{"formula": "LaSc2N3", "sg": "P-3m1, #164", "case": "N_i defect", "xc": "ML-HSE", "remark": "further charges may be stable", "(+/0) level's depth below the conduction band minimum [eV]": 0.27}
{"formula": "AlO2", "sg": "Pa-3, #205", "case": "Cl_O defect", "xc": "ML-r²SCAN with HSE06 band edges", "remark": "further charges may be stable", "(+/0) level's depth below the conduction band minimum [eV]": 3.48}
{"formula": "BaTmF5", "sg": "C2/c, #15", "case": "Tm_Ba defect", "xc": "ML-r²SCAN with HSE06 band edges", "remark": "further charges may be stable; 4f levels left out", "(+/0) level's depth below the conduction band minimum [eV]": 1.29}
{"formula": "HfSnS3", "sg": "Pnma", "case": "C on Sn's site", "xc": "ML-r²SCAN+rVV10 with HSE06 band edges", "remark": "further charges may be stable", "(+/0) level's depth below the conduction band minimum [eV]": 1.43}